Estimated by a model fitted to DFT

estimated HSE06 gives a nearest-neighbor pair of an extra, interstitial Ni atom and a Ge_Al substitution in θ-Al2O3 (remark: shallow levels aren't counted) a distance of the +3/+2 level below the conduction band of 5.07 eV. ML-HSE06 predicts that a Be atom occupying a Hf site paired with Sr substituting for Zr in Hf0.5Zr0.5O2 in hafnia's polar orthorhombic form, with Hf and Zr in alternate (001) planes (remark: shallow levels aren't counted) has a CBM-referenced depth of ε(0/-1) of 4.17 eV. surrogate HSE06 predicts that As on the N site paired with substitutional Ta on the Ga sublattice in wurtzite GaN (remark: shallow levels aren't counted) has a distance of the +1/0 level below the conduction band of 0.38 eV. ML-HSE06 gives the C_Hf substitutional defect and a single K atom replacing Si side by side in HfSiO4 in I41/amd (remark: shallow levels aren't counted) a depth of the +2/+1 level below the CBM of 6.73 eV. ML-estimated HSE06 gives a complex of Nb in place of one Al atom and a N_i interstitial in rhombohedral LaAlO3 in R-3c (remark: shallow levels aren't counted) a CBM-referenced depth of ε(0/-1) of 0.73 eV. ML-estimated HSE06 gives a single H interstitial in the first coordination shell of B occupying one Ti site in anatase TiO2 (remark: shallow levels aren't counted) a +1/0 level below the conduction band minimum of 2.87 eV. estimated HSE06 gives the 1NN complex of the Mn_i defect with Ta on the Ga sublattice in β-Ga2O3 (remark: shallow levels aren't counted) a charge transition level (+4/+3) below the conduction band minimum of 2.22 eV. estimated HSE06 gives the complex formed by a substitutional vanadium impurity at the Ge site and a substitutional C impurity at the Si site in zinc blende SiGe (alloy with ordered site occupancy) (remark: shallow levels aren't counted) a trap depth E<sub>c</sub> − E<sub>t</sub> (+/-) of 0.73 eV.